ML-r2SCAN+rVV10 predicts that amorphous Al45Ba39Si11Sr5 oxide (remark: a learned potential made the glass) has a formation energy of -3.23 eV per atom.
ML-r2SCAN+rVV10 gives amorphous Zn58Ga27Sn15 oxide (remark: a learned potential made the glass) a formation energy of -1.73 eV per atom.
ML-r2SCAN+rVV10 gives amorphous Nb61Ge28Zr11 oxide (remark: a learned potential made the glass) a formation energy of -2.63 eV per atom.
ML-r2SCAN+rVV10 predicts that glassy SiO2-Na2O (molar ratio 98:2) (remark: a learned potential made the glass) has a formation energy of -2.96 eV per atom.